At the ML-r2SCAN+SOC level, orthorhombic La6Al3In2GaS15 [Pnma, #62] shows a hole-band spin splitting of 0.0 meV.